Properties predicted by machine learning.

SrRuReO6 [P312] was studied in ML-DFT-HSE06, where its predicted band gap equals 1.43 eV.
Cs2O3 [Pnma] was studied in ML-DFT-HSE06, where its predicted band gap equals 2.16 eV.
Within ML-DFT-r2SCAN, Ca2Cu(SeBr4)2(TeBr3)2 [P-1] is found to have a bulk modulus of 10.5 GPa.
cubic Ag₃CuF₇ [I-43d, No. 220] was studied in ML-DFT-HSE06, where its predicted band gap equals 0.00 eV.